{"compound": "Y2SeS2", "space_group": "Pnma, #62", "method": "ML-r²SCAN", "remark": "without LO-TO splitting", "top optical phonon [cm-1]": 326}
{"compound": "Ba5Nb3O12F", "space_group": "P63/m", "method": "ML-r2SCAN+rVV10", "hole mass [m_e]": 15.1}